Estimates, from a fitted model

Columns: ML-estimated thermal conductivity [W/m·K]; ML-estimated melting point [K]; ML-estimated elastic modulus [GPa]
K0.67Ba0.33O2, 1.25 936 35.7
Sr3.46Ce0.54Bi3, 0.82 1585 48.3
Sc6Ag2Ga2GeSe15, 1.00 1340 63
Cu3NbS3.56Se0.44, 2.89 1383 65
MgZrO3 (magnesium zirconate) [Pm-3m], 7.4 2481 254
Cd(TmTe2)2, 1.25 1506 45.0
VTe4Ag3, 0.82 833 21.3
LiCeSiSe4, 1.22 1315 51
PrSbSe, 8.5 1801 90
intermetallic GdFe4Al12, 13.4 1527 189
europium palladium copper antimonide EuPd0.6Cu0.4Sb, 6.5 1399 71
Sr(GaSi)2, 6.6 1151 100
copper chromium tin sulfide CuCr0.81Sn1.19S4, 1.24 1162 84
MnSe3Sb, 1.47 976 41.6
barium aluminum sulfide Ba5Al6S14, 1.21 1508 45.5
Ga2GeBr2, 1.48 613 30.8
F, 2.33 78.0 8.9
strontium terbium zinc oxide SrTb2ZnO5 [Pnma], 1.99 2038 169
Ge3.43As0.57, 3.71 775 100
K6AlSb3, 0.78 989 19.6
GaSe0.51S0.49, 8.7 1199 50
zirconium aluminum antimonide ZrAlSb, 18.3 1809 139
cadmium barium selenide Cd0.71Ba0.29Se, 0.90 1351 47.9
K3SbO4 [P-421c], 2.10 1305 43.0